Learned estimates of DFT results for possibly hypothetical materials (not first-principles results):

Within ML-r²SCAN+rVV10, ordered Mg0.2Zn0.8Te (space group I-4m2) (for T = 300 K) is found to have an isotopically pure lattice thermal conductivity of 12 W/(m K). Ba6Bi2PN (space group P21/c) (temperature: 300) was studied in ML-r²SCAN, where its mean lattice thermal conductivity with one isotope of each element at 300 K by the Boltzmann equation in r2SCAN equals 0.5 W/(m K). Y6Si3N10 (space group R-3c) was studied in ML-r²SCAN, where its mean lattice thermal conductivity with one isotope of each element at 300 K by the Boltzmann equation in r2SCAN equals 2.3 W/(m K). Ca2CuO2Cl (space group R-3m) (for T = 300 K) was studied in ML-r²SCAN, where its isotopically pure lattice thermal conductivity equals 8 W/(m K). Within ML-r²SCAN, BaSnIrO6 (space group P312) (for T = 300 K) is found to have an isotopically pure lattice thermal conductivity of 5 W/(m K). Within ML-r²SCAN, Ga3ZrO6 (space group Pnnm) (for T = 300 K) is found to have an isotopically pure lattice thermal conductivity of 3.0 W/(m K). Within ML-r²SCAN+U, BaNiPuO6 (space group C2/c) (at 300 K) is found to have an isotopically pure lattice thermal conductivity of 4 W/(m K). Within ML-r²SCAN+rVV10, Ba2GeSe4 (space group Ama2) (for T = 300 K) is found to have an isotopically pure lattice thermal conductivity of 0.5 W/(m K). Within ML-r²SCAN, Sm2ZrO5 (space group P3112) (at 300 K) is found to have an isotopically pure lattice thermal conductivity of 2.9 W/(m K). NaSr3RuO6 (space group R-3c) (for T = 300 K) was studied in ML-r²SCAN, where its isotopically pure lattice thermal conductivity equals 5 W/(m K). NiIn3O8 (space group C2/m) was studied in ML-r²SCAN, where its mean lattice thermal conductivity with one isotope of each element at 300 K by the Boltzmann equation in r2SCAN equals 10 W/(m K). K3In2V3O12 (space group Cc) (temperature: 300) was studied in ML-r²SCAN, where its mean lattice thermal conductivity with one isotope of each element at 300 K by the Boltzmann equation in r2SCAN equals 0.9 W/(m K). Within ML-r²SCAN, ZnAsSb (space group Pbca) is found to have a mean lattice thermal conductivity with one isotope of each element at 300 K by the Boltzmann equation in r2SCAN of 6 W/(m K). Within ML-r²SCAN, UO3 (space group P-3m1) is found to have a mean lattice thermal conductivity with one isotope of each element at 300 K by the Boltzmann equation in r2SCAN of 8 W/(m K). NaNbO3 (space group R-3) was studied in ML-r²SCAN+rVV10, where its mean lattice thermal conductivity with one isotope of each element at 300 K by the Boltzmann equation in r2SCAN equals 5 W/(m K). Au6WO12 (space group R-3) (temperature: 300) was studied in ML-r²SCAN, where its mean lattice thermal conductivity with one isotope of each element at 300 K by the Boltzmann equation in r2SCAN equals 5 W/(m K).